Machine-learning estimates, not calculations

compound  theory  work of separation [J/m²]
R-3m Th3N4(0001) on R-3 CaPtF6(01-12)  ML-estimated r2SCAN+rVV10  1.9
cubic K₂PtCl₆ (100)/rhombohedral AlF₃ (011̄2)  ML-estimated r2SCAN+rVV10  0.2